Surrogate-model predictions

Li2CN2 (101) [I4/mmm]/Ca4Sb2O (001) [I4/mmm]
functional: ML-estimated r²SCAN+rVV10
W_sep: 0.6 J/m²

P6/mmm TaB2(10-11) on Cmce KO(111)
functional: ML-estimated r²SCAN+rVV10
remark: this method failed a lab check: work of separation
W_sep: 0.51 J/m²

P63/mmc Ti2GaN(0001) on I4/mmm Cs2HgO2(001)
functional: ML-estimated r²SCAN+rVV10
remark: this method failed a lab check: work of separation
W_sep: 0.47 J/m²

Fm-3m Co2MnSn(111) on P21/m MoTe2(001)
functional: ML-estimated r²SCAN+rVV10
W_sep: 1.63 J/m²

I-42m Cu2CdSnTe4(001) on P42/mnm TiO2(110)
functional: ML-estimated r²SCAN+rVV10
W_sep: 0.38 J/m²

GeSe (100) [Pnma]/SrH2 (100) [Pnma]
functional: ML-estimated r²SCAN+rVV10
W_sep: 0.64 J/m²

R-3m PtCoO2(0001) on Fd-3m HfMo2(110)
functional: ML-estimated r²SCAN+rVV10
W_sep: 6.92 J/m²

Lu (0001) [P6_3/mmc]/IrGe (001) [Pnma]
functional: ML-estimated r²SCAN+rVV10
W_sep: 4.51 J/m²

PbTi3O7 (100) [P2_1/m]/ZnS (110) [F-43m]
functional: ML-estimated r²SCAN+rVV10
W_sep: 0.82 J/m²

Pd20Te7 (11-20) [R-3]/Ni2Si (100) [Pnma]
functional: ML-estimated r²SCAN+rVV10
W_sep: 3.12 J/m²

I4/mmm VNi3(112) on P-6m2 MoC(11-20)
functional: ML-estimated r²SCAN+rVV10
W_sep: 4.93 J/m²

MoTe2 (001) [P2_1/m]/LiO (0001) [P6_3/mmc]
functional: ML-estimated r²SCAN+rVV10
remark: this method failed a lab check: work of separation
W_sep: 0.46 J/m²